Estimates, from a fitted model

Columns: ML-estimated electrical resistivity [μΩ-cm]; ML-estimated room-temperature thermal conductivity [W/(m K)]
B2Fe2NPr: 108 11.0
Sc3Si: 149 3.90
Ga8Ir2Se: 227 2.82
EuNi2: 66 13.3
La6P17Os6: 162 5.9
SnWZr2: 61 16.2
Mo3Ni7RhSi4: 170 5.4
Al2CMo2: 89 13.4
CeCo2B2C: 50 10.4
CeAl0.69Si1.31: 85 2.52
CeRh4Sb12: 199 2.63
Ge3Ir: 115 9.0
CrN0.51Sb0.49 (P63/mmc, No. 194): 130 9.0
Cu2NbPd9 (P4/mmm, No. 123): 20.5 37.6
B2CLi2Yb: 83 9.7
La0.09Ce2.91InC0.934Br0.025: 179 1.39
SiTl: 52 17.2
CdV: 31.6 29.9
Lu0.75Dy0.25: 78 11.3
AsGeNb: 313 7.7
SrRh5: 31.6 26.8
NPRu2Tb: 75 14.0
Ni0.75Co0.5Ge: 39.0 21.0
HSiV: 42.3 25.3
Ti5Sb2.99P0.01: 301 3.42
Ti0.96Zr0.04C (Fm-3m, No. 225): 34.6 39.6
Ir1.25Ge0.95As0.05: 185 6.1
PrB2Rh2: 47.6 21.6
BaFe2As0.96P1.04 (I4/mmm, No. 139): 194 3.01
GdAl1.05Si0.95: 68 7.6
B30NdY2: 14.5 67
InNbTi2: 53 18.4